Rough figures, taken from calculations and perturbed at random

| Crystal | Space group | Case | Functional | Result |
|---|---|---|---|---|
| bixbyite Y2O3 | - | Al-on-Y substitution adjacent to the F-on-O substitution | approximate HSE06 | fixed-charge binding energy (q = -1) 0.57 eV |
| HfO2 | Pca21 | migration of interstitial Li, polar orthorhombic, charge +1 | approximate r2SCAN | activation energy for migration (along [0 0 1]) 0.82 eV |